Li3MgIn2Cu9Pd2 [P4mm], (101) surface by ML-r2SCAN → work function φ 3.7 eV
La3Te2S [P-3m1] by ML-PBEsol + SOC → electron-phonon resistivity at 300 K 38 micro-ohm cm
hexagonal BaGaRh6V3 [P-6m2] by ML-r2SCAN → ħω_p 2.6 eV
Cu(001) in contact with MgCO3(10−14) by ML-r²SCAN+rVV10 (remark: this method failed a lab check) → work of separation 0.5 J/m^2
BaAgP3O9 [P212121], Tb on Ag's site, in the growth that favours it most by ML-r²SCAN with HSE06 band edges (remark: further charges may be stable) → formation energy (EF = Eg/2) 3.8 eV
Ru2B3–BAs(001) interface by ML-r²SCAN with HSE06 band edges (remark: this method failed a lab check) → n-type SBH 1.3 eV
Cu2CeF8 [Pnma] by ML-r2SCAN → electronic dielectric constant 3.2
In21Sb40Se39 glass (at.%) by ML-r²SCAN with HSE06's shift (remark: a learned potential made the glass; this method failed a lab check) → predicted Tauc band gap 0.4 eV